Approximate values from a learned model for materials that may not exist

Within ML-r2SCAN+rVV10 with HSE06 band edges, Sc at the Ce position in CeHo3S6 (No. 11) (in the growth that favours it most) (remark: further charges may be stable) is found to have a formation energy with the Fermi level at midgap of 0.8 eV.